Surrogate-model predictions

With ML-estimated HSE06, we obtain for rhenium replacing silicon complexed with yttrium replacing silicon in α-quartz SiO2 (P3_221) a pairing energy (Re_Si[-1] + Y_Si[-1] → (Re_Si-Y_Si)[-2], > 0 is attractive) of -0.35 eV.